{"formula": "tetragonal Ca₃Ag₂", "sg": "No. 127", "xc": "ML-r²SCAN, quasi-harmonic to first order", "mean linear thermal expansion at 300 K by r2SCAN [10⁻⁶/K]": 18.5}
{"formula": "tetragonal Ag₂ZnGeS₄", "sg": "No. 82", "xc": "ML-r2SCAN", "mean linear thermal expansion at 300 K [ppm/K]": 7.4}
{"formula": "monoclinic Al₄ZrO₈", "sg": "No. 12", "xc": "ML-r2SCAN", "mean linear thermal expansion at 300 K [ppm/K]": 3.6}
{"formula": "monoclinic monocalcium silicate", "sg": "No. 14", "xc": "ML-r²SCAN+U", "mean linear thermal expansion at 300 K [ppm/K]": 8.9}
{"formula": "trigonal Zn₆Ti₅Si₃N₁₄", "sg": "No. 143", "xc": "ML-r²SCAN, quasi-harmonic to first order", "mean linear thermal expansion at 300 K by r2SCAN [10⁻⁶/K]": 5.5}
{"formula": "Y6Ta2W4C9", "sg": "P63mc", "xc": "ML-r2SCAN", "mean linear thermal expansion at 300 K [ppm/K]": 5.5}
{"formula": "cubic rhodium monosilicide", "sg": "No. 198", "xc": "ML-r2SCAN", "mean linear thermal expansion at 300 K [ppm/K]": 7.9}
{"formula": "In5B3", "sg": "P63/mcm", "xc": "ML-r2SCAN", "mean linear thermal expansion at 300 K [ppm/K]": 18.0}
{"formula": "tetragonal SiZrN₂", "sg": "No. 123", "xc": "ML-r2SCAN", "mean linear thermal expansion at 300 K [ppm/K]": 11.2}
{"formula": "rhombohedral Th₅Ge₃", "sg": "No. 148", "xc": "ML-r²SCAN, quasi-harmonic to first order", "mean linear thermal expansion at 300 K by r2SCAN [10⁻⁶/K]": 9.0}
{"formula": "tetragonal magnesium silicon diphosphide", "sg": "No. 122", "xc": "ML-r2SCAN", "mean linear thermal expansion at 300 K [ppm/K]": 4.1}
{"formula": "triclinic Ra₃Y₁₁Tm₅In₂Cl₂O₂₉", "sg": "No. 2", "xc": "ML-r²SCAN, quasi-harmonic to first order", "mean linear thermal expansion at 300 K by r2SCAN [10⁻⁶/K]": 8.4}
{"formula": "Zr2TiFeB7", "sg": "Cmcm", "xc": "ML-r²SCAN, quasi-harmonic to first order", "mean linear thermal expansion at 300 K by r2SCAN [10⁻⁶/K]": 5.7}
{"formula": "Zr2VCo3", "sg": "P63/mmc", "xc": "ML-r2SCAN", "mean linear thermal expansion at 300 K [ppm/K]": 9.0}
{"formula": "tetragonal ZnPt₂O₃", "sg": "No. 119", "xc": "ML-r²SCAN, quasi-harmonic to first order", "mean linear thermal expansion at 300 K by r2SCAN [10⁻⁶/K]": 3.6}
{"formula": "tetragonal CuZn₂O₃", "sg": "No. 131", "xc": "ML-r2SCAN", "mean linear thermal expansion at 300 K [ppm/K]": 5.2}
{"formula": "LuCu11", "sg": "Pm-3m", "xc": "ML-r²SCAN, quasi-harmonic to first order", "mean linear thermal expansion at 300 K by r2SCAN [10⁻⁶/K]": 14.8}
{"formula": "monoclinic Pd₅AgAu₃In", "sg": "No. 12", "xc": "ML-r2SCAN", "mean linear thermal expansion at 300 K [ppm/K]": 14.2}
{"formula": "La2NiAg", "sg": "P4/mmm", "xc": "ML-r²SCAN, quasi-harmonic to first order", "mean linear thermal expansion at 300 K by r2SCAN [10⁻⁶/K]": 14.6}
{"formula": "AlSbO4", "sg": "Cmmm", "xc": "ML-r²SCAN, quasi-harmonic to first order", "mean linear thermal expansion at 300 K by r2SCAN [10⁻⁶/K]": 4.6}
{"formula": "RhLaO3", "sg": "P6322", "xc": "ML-r²SCAN, quasi-harmonic to first order", "mean linear thermal expansion at 300 K by r2SCAN [10⁻⁶/K]": 7.1}
{"formula": "monoclinic C₂H₂BrN₃Zn", "sg": "No. 14", "xc": "ML-r2SCAN", "mean linear thermal expansion at 300 K [ppm/K]": 20.2}
{"formula": "rhombohedral SrNi₄O₈", "sg": "No. 166", "xc": "ML-r²SCAN+U", "mean linear thermal expansion at 300 K [ppm/K]": 5.9}
{"formula": "tetragonal Nb₅B₃", "sg": "No. 140", "xc": "ML-r2SCAN", "mean linear thermal expansion at 300 K [ppm/K]": 5.5}